Rough figures, taken from calculations and perturbed at random.

Note that the approximate r2SCAN (VASP, relaxed) electron barrier height shift for S for Ge in the film (site 10, with 6 Ti and 1 Ge as neighbours) at a contact of amorphous Ti0.50(Si,Ge)0.50 on Si0.5Ge0.5, wide sample 3 is -0.1 eV.
The electron barrier height shift for Ga for Si in the film (site 10, with 4 Ti and 3 Si as neighbours) at a contact of amorphous Ti0.50Si0.50 on Si, wide sample 10, according to approximate HSE06 with spin–orbit coupling, is -0.1 eV.
The predicted electron barrier height shift for silicon contacted by amorphous Ni0.50Si0.50 (sample 3) with In in place of Si at site 1 of plane 4 (4 neighboring Si atoms), using approximate r2SCAN (VASP, relaxed, spin orbit: False), is about 0.38 eV.
What does approximate r2SCAN (VASP, relaxed) give for the electron barrier height shift of an amorphous Ti0.50Si0.50 contact on Si (sample 15) with Sn in place of the Si atom at site 7 in the film (adjacent to 7 Ti and 1 Si)? 0.02 eV.
For reference, the approximate HSE06 with spin–orbit coupling electron barrier height shift for an amorphous Ti0.50Si0.50 contact on Si (sample 8) with S in place of the Si atom at site 13 in the film (adjacent to 6 Ti and 1 Si) is 0.05 eV.
In the approximate r2SCAN (Ansatz, on VASP's structure, k points: 4, spin orbit: False) description of silicon contacted by amorphous Pt0.50Si0.50 (sample 2) with As in place of Si at site 4 of plane 2 (4 neighboring Si atoms), the electron barrier height shift is -0.4 eV.
For the electron barrier height shift of a-Ti0.50(Si,Ge)0.50/Si0.5Ge0.5 interface model 2 with P_Ge in plane 2 (site 1, first shell of 2 Ge and 2 Si), approximate r2SCAN (VASP, relaxed, k points: 4) yields about -0.1 eV.
The approximate HSE06 with spin–orbit coupling value of the electron barrier height shift for a-Ti0.62(Si,Ge)0.38/Si0.5Ge0.5 interface model 1 with B_Ge in plane 2 (site 2, first shell of 2 Ge and 2 Si) is 0.4 eV.
